Surrogate-model predictions

| Formula | Functional | Remark | Work of separation [J/m2] |
|---|---|---|---|
| TiS3 (001) with a V6C5 (0001) overlayer | ML-predicted r2SCAN+rVV10 | this method failed a lab check: work of separation | 2.1 |
| NaCl (110)/Cu (111) interface | ML-predicted r2SCAN+rVV10 | this method failed a lab check: a work of adhesion's change between two substrates | 0.6 |